Estimates, from a fitted model

Table. ML-estimated fundamental gap [electron volts].
Cu0.47Au0.03GePb1.75S4, 1.54
BaGa2Ni0.8Sr0.2O5, 3.05
Na0.06Li0.94Br (sodium lithium bromide), 7.29
Al2Cl12I5Sb, 1.84
Al0.9Ga0.1P (aluminum gallium phosphide), 2.48
Sm0.15La0.85OI, 4.54
RbDy2AgSe4 (rubidium dysprosium silver selenide) (space group Cmcm), 1.80
CrPbS2 (chromium lead sulfide), 0.65